Values estimated by a neural network for materials that may not exist (not first-principles results).

## LaPb3(100) (Pm-3m) on a CdO(100) (Fm-3m) substrate
ML-r²SCAN+rVV10 with HSE06 band edges results
remark: this method failed a lab check
electron barrier: -1.06 eV

## Al1 Cl5 Se1 Te1 Y2 (C2)
ML-HSE06 hybrid DFT results
predicted band gap: 3.62 eV